Machine-learning estimates, not calculations

A-type lanthanum(III) oxide, defect pair of an oxygen interstitial and a substitutional sodium impurity at the lanthanum site | estimated HSE06 hybrid DFT | pair binding energy ((Na_La-O_i)⁴⁻ formed from Na_La²⁻ + O_i²⁻, isolated defects minus complex) -0.1 eV